Surrogate-model predictions

Compound	Case	Theory	Binding energy (positive if they attract) (Nb_Hf(-1) + Fe_i(0) → Nb_Hf–Fe_i(-1)) [eV]
monoclinic HfO$_2$	Nb replacing Hf adjacent to a Fe interstitial	ML-estimated HSE06	0.39